Estimates, from a fitted model

For each compound: ML-estimated bandgap [electron-volts]; ML-estimated volume per atom [Å³]; ML-estimated heat of formation [eV/atom]
Y(GaS2)3 is 2.9, 21.7, -1.31
In0.9Al0.1Ag1.75Sb5.75Se11 is 1.0, 26.3, -0.28
Zn0.05In0.95S0.05As0.95 is 0.61, 27.5, -0.29
Br₀.₉₄Ga₀.₀₆N is 2.8, 27.6, 0.05
Cs₂AgBiBr₂.₃₈I₃.₆₂ is 2.1, 40.4, -1.09
Tm₄Ge₃Se₆O₆ is 2.2, 19.06, -2.17
ZnH₆Br₂O₃ is 5.4, 13.06, -1.08
ScAg(VSe₃)₂ is 0.28, 21.2, -0.93
Mg₈AgGaZn₂Te₁₂ is 2.2, 30.7, -0.83
Ba5B4Te4Se7 is 2.1, 30.4, -1.23
Ca₁.₉TaPb₀.₁InO₆ is 3.9, 12.64, -2.97
Er(InSe2)3 is 1.2, 26.3, -0.99
Al₀.₂Ga₁.₈S₃ is 3.2, 21.5, -1.06
Ag₄MnMgGe₂S₈ is 2.3, 21.7, -0.59
Ti₀.₈Sn₀.₂O₂ is 3.1, 10.73, -2.98
Sr₂Mn₂ZnNi₂Te₂ is 0.9, 22.2, -0.72
Ca(NH₃)₂Cl₂ is 6.2, 12.32, -0.96
Re₄Co₂I₃ is 1.1, 21.9, -0.06
N₁.₈P₀.₂ is 4.8, 16.12, 0.66
Ge₀.₅₁Mg₂Si₀.₄₉ is 0.75, 21.5, -0.31
NbAgB₂O₆ is 3.2, 11.32, -2.35
Cd0.57V0.0009Te1.4291 is 1.0, 32.7, -0.23
Yb₂Te₀.₅Se₀.₅O₂ is 1.8, 17.50, -2.98
Cs₃Gd₂Ca₃P₅S₂₀ is 3.2, 26.2, -1.35